A fitted model's guesses for possibly hypothetical materials (not simulated directly).

Task: estimate the ML-r2SCAN+rVV10 with HSE06 band edges result for ZrO2(110) (polar orthorhombic hafnia type) covered by Ti(0001).
Answer: n-SBH 1.05 eV

Q: What does ML-r2SCAN give for Sc4Ag3Ni3 (P4/mmm)?
A: The compression modulus is 101 GPa.

Task: estimate the ML-r2SCAN with hybrid band edges result for amorphous Al0.7Ta0.3O1.8/4H-SiC (remark: a learned potential made the glass; this method failed a lab check).
Answer: electron barrier height 0.77 eV

Task: estimate the ML-r2SCAN result for a (110)-oriented surface of tetragonal Fe3B (triiron boride) (P42/n).
Answer: work function 4.09 eV

Q: What does ML-r2SCAN give for amorphous SiO2/HfO2 with an oxide layer of 50% Ac and 50% Sc (remark: a learned potential made the glass; this method failed a lab check; the HfO2 is largely crystalline)?
A: The shift in threshold voltage is -0.413 V.

Task: estimate the ML-HSE06 result for amorphous Ge–Sb–Te–Se (22 at.% Ge, 5 at.% Sb, 58 at.% Te and 15 at.% Se) (remark: a learned potential made the glass).
Answer: predicted electronic gap not counting tail states 1.39 eV

Task: estimate the ML-r2SCAN result for Mg2PdLa2 (P4/mbm).
Answer: formation enthalpy -0.38 eV atom⁻¹

Task: estimate the ML-r2SCAN+rVV10 result for a (0001)-oriented surface of hexagonal WHf2N4 (P63/mmc).
Answer: ionization potential 5.74 eV

Q: What does ML-r2SCAN with HSE06 band edges give for a Cl-for-Te substitution in cubic BeTe (beryllium telluride) (F-43m) (defect formation energy minimized over growth conditions) (remark: further charges may be stable)?
A: The defect formation energy at mid-gap is 1.66 eV.

Task: estimate the ML-r2SCAN, quasi-harmonic to first order result for GeTiTa2Al3 (P-6m2).
Answer: mean linear thermal expansion coefficient at 300 K from r2SCAN 8.4 ppm/°C

Task: estimate the ML-r2SCAN result for the (10-17) surface of Sr2Rh3Sn (R-3m).
Answer: work function 2.97 eV

Q: What does ML-r2SCAN on a learned potential's paths give for O vacancy (Vac_O) diffusion in monoclinic Cs3Rb2UO6 (C2/m) (path: the easiest)?
A: The activation barrier for hopping is 0.87 eV.